Estimated by a model fitted to DFT

According to surrogate HSE06, a nearest-neighbor pair of a Cu_i interstitial and a Te_Ge substitution in germanium (remark: shallow levels aren't counted) has a +3/+1 transition level relative to the CBM (downward) of 0.29 eV.
According to estimated HSE06, interstitial N next to interstitial Ni in monoclinic HfO2 (remark: shallow levels aren't counted) has a distance of the 0/-1 level below the conduction band of 2.33 eV.
At the ML-predicted HSE06 level, a nearest-neighbor pair of zinc at a tin site and hafnium replacing a tin atom in rutile SnO2 (remark: shallow levels aren't counted) shows a distance of the +2/+1 level below the conduction band of 2.8 eV.
According to ML-predicted HSE06, As in place of one In atom paired with Li substituting for In in ZB InP (remark: shallow levels aren't counted) has a transition level below conduction band (0/-1) of 0.2 eV.
According to surrogate HSE06, N on O's site next to interstitial vanadium (V, which isn't a vacancy) in rutile TiO2 [P42/mnm] (remark: shallow levels aren't counted) has a (+8/+7) defect level below the bottom of the conduction band of 2.04 eV.
At the estimated HSE06 hybrid DFT level, a defect pair of Ni at an interstitial site and vanadium at an interstitial site in diamond cubic Si [Fd-3m, no. 227] (remark: shallow levels aren't counted) shows a transition level below conduction band (+2/+1) of 0.85 eV.
According to ML-estimated HSE06, the Mg_Si substitutional defect next to the Hf monovacancy in HfSiO4 [I41/amd] (remark: shallow levels aren't counted) has a -4/-6 level below the conduction band minimum of 4.11 eV.
According to surrogate HSE06, a single Mo atom replacing Al as a nearest neighbour of Li at a site normally held by Al in wurtzite AlN (remark: shallow levels aren't counted) has a depth of the +1/0 level below the CBM of 3.74 eV.
According to ML-predicted HSE06, P occupying one Si site in the first coordination shell of an extra Na atom between lattice sites in α-quartz SiO2 (remark: shallow levels aren't counted) has an energy of the 0/-2 transition below the conduction band bottom of 0.28 eV.
According to ML-HSE06, As on Al's site next to a vacancy of Al in sapphire (Al2O3) (remark: shallow levels aren't counted) has a E_C − ε(+3/+2) of 8.01 eV.
According to ML-HSE06, Zr substituting for Ga beside a Cu_Ga substitution in wurtzite GaN (remark: shallow levels aren't counted) has a E_C − ε(0/-1) of 1.93 eV.
According to estimated HSE06, a complex of Cl at an interstitial site and Ti at a site normally held by B at nearest-neighbour separation in bulk hexagonal BN (remark: shallow levels aren't counted) has a -1/-2 transition level relative to the CBM (downward) of 0.21 eV.
At the ML-HSE06 level, the La-on-Sr substitution paired with W occupying one Ti site at nearest-neighbour distance in tetragonal SrTiO3 [I4/mcm] (remark: shallow levels aren't counted) shows an energy of the +3/+2 transition below the conduction band bottom of 0.41 eV.
At the ML-predicted HSE06 level, niobium at a zirconium site beside a Li_Zr substitution in monoclinic ZrO2 (remark: shallow levels aren't counted) shows a depth of the -2/-3 level below the CBM of 0.75 eV.
According to ML-estimated HSE06, silicon at a zinc site paired with substitutional tungsten on the zinc sublattice in zinc-blende ZnTe (remark: shallow levels aren't counted) has a transition level below conduction band (+2/0) of 1.04 eV.
At the ML-estimated HSE06 level, the Ag_C-As_Si pair in 4H-SiC (remark: shallow levels aren't counted) shows a 0/-1 level below the conduction band minimum of 1.44 eV.
At the ML-HSE06 level, the first-neighbour pair formed by Zn at a site normally held by Mg and P at a site normally held by Mg in MgO [Fm-3m] (remark: shallow levels aren't counted) shows a -2/-3 level below the conduction band minimum of 0.05 eV.
According to ML-predicted HSE06, the nearest-neighbour configuration of a single Mn atom replacing In and Be at a site normally held by In in bixbyite In2O3 (remark: shallow levels aren't counted) has a transition level below conduction band (0/-1) of 0.65 eV.
At the ML-predicted HSE06 level, a complex of a Sc_Si substitution and Si in place of one N atom in β-Si3N4 (remark: shallow levels aren't counted) shows a depth of the +4/+3 level below the CBM of 4.91 eV.
According to ML-HSE06, the P-on-F substitution in the first coordination shell of a vacancy on the F sublattice in cubic CaF2 (remark: shallow levels aren't counted) has a transition level below conduction band (+3/+2) of 6.28 eV.
At the ML-estimated HSE06 level, a complex of Cu replacing a Hf atom and a Sc atom occupying a Hf site in HfZrO4 [Pc] (an ordered alloy) (remark: shallow levels aren't counted) shows an energy of the +1/0 transition below the conduction band bottom of 4.98 eV.
According to ML-estimated HSE06, interstitial H and substitutional Zr on the Zn site side by side in crystalline InGaZnO4, with Ga and Zn ordered in rows (remark: shallow levels aren't counted) has a transition level below conduction band (+3/+1) of 0.07 eV.